Neural-network predictions (not calculations)

When orthorhombic Tm(OCs)₂Br (Pnma) is calculated with ML-r2SCAN+rVV10, the isochoric specific heat capacity (298 K) is 0.25 kJ/(kg K).
We ran ML-r²SCAN on tetragonal Hg₂GeSiP₄ (I-4) and found that its isochoric specific heat capacity (298 K) is 0.28 kJ/(kg K).
When Y2CrCo2O8 (P21/c) is calculated with ML-r2SCAN+U, the isochoric specific heat capacity (298 K) is 0.52 kJ/(kg K).
We ran ML-r²SCAN on ScTa3(PO4)6 (R3) and found that its isochoric specific heat capacity (298 K) is 0.47 kJ/(kg K).